Provenance: each value below was estimated by a machine-learned model emulating the named method, and none was calculated or measured. Some random noise has been added.

The surrogate r2SCAN value of the segregation energy per atom (most stable interface position minus a position inside the semiconductor) for TaSi2 on Ge(111) with an extra Al atom between lattice sites at the interface (remark: an idealized interface) is -2.6 eV.
In this work, the work of separation after relaxation for a layer of Tl(0001) on a substrate of rutile-type MgF2(101) with F at a dose of 1.3e15 cm^-2 sandwiched between them (remark: not checked against measurements) at the surrogate r2SCAN level is about 0.6 J/m².
Modelling Se on the Si sublattice in the interfacial region of WSi2/SiGe(001) (remark: an idealized interface) with surrogate r2SCAN, one finds that the bulk-to-interface transfer energy (dopant energy at the best interface site minus that in the semiconductor) is about -1.64 eV.
Within the surrogate HSE06 approximation, the pair binding strength (energy by which the neutral pair lies below its separate neutral constituents) for the nearest-neighbour configuration of substitutional La on the Zn site and substitutional Si on the S site in ZnS takes the value 3.1 eV.
Modelling a pair of adjacent defects in Si (Fd-3m) comprising Sr at a site normally held by Si and an extra Ru atom between lattice sites with surrogate HSE06, one finds that the binding energy (energy released when two neutral defects form a neutral pair) is 2.9 eV.
According to surrogate r2SCAN, the interfacial work of separation (both surfaces relaxed, impurity retained by the one that binds it more strongly) for CuAu(101) on Nb2C(01-11) (anti-CdI2 structure) with B at 3.8 atoms per nm² between them (remark: not checked against measurements) equals 3.1 J/m2.
With exchange and correlation described by surrogate r2SCAN, the minimum segregation energy (interface minus semiconductor interior, at the most favourable site) for the C interstitial located at the Si(110)/NiGe boundary (remark: an idealized interface) is -2.2 eV.
Note that the surrogate HSE06 binding energy (drop in energy from two distant neutral defects to one neutral pair) for the nearest-neighbour pair of an interstitial Cr atom and a single La atom replacing Ge in rutile GeO2 is 4.0 eV.
Density functional theory with surrogate r2SCAN+rVV10 puts the relaxed film-substrate work of separation for TiB(101) (FeB structure) covered first with an amount of Cr equivalent to 0.38 ML and then with Mg(0001) (remark: this method has passed no lab check, and failed one on pairs that react) at 2.31 J/m2.
In surrogate r2SCAN, the segregation energy per atom (most stable interface position minus a position inside the semiconductor) associated with an extra Mo atom between lattice sites at the buried interface of Ni2Si (Co2Si type)-covered SiGe(001) (remark: an idealized interface) is about -1.75 eV.
Result for a layer of Ag(001) on a substrate of tugarinovite-type WO2(111) with an amount of B equivalent to 0.38 ML sandwiched between them (remark: not checked against measurements), surrogate r2SCAN level, relaxed separation work (lower of the values for leaving the impurity on the film or on the substrate): about 1.2 J/m2.
The surrogate r2SCAN+rVV10 number for the work of adhesion (energy per area to part the interface into relaxed surfaces, leaving the impurity where the energy is lower) of Fe(110) on NiGe(011) (MnP structure) with 4.7e14 C atoms per square centimetre where the two meet (remark: this method has passed no lab check, and failed one on pairs that react) is 2.7 J/m².
For the binding energy (separated minus paired, all defects neutral) of a defect pair in tetragonal SrTiO3 with Na occupying one Sr site next to the As_O substitutional defect, surrogate HSE06 yields 1.6 eV.
